At the ML-DFT-r2SCAN level, Rb2TiF6 in P-3m1 shows an ε(0) of 7.2.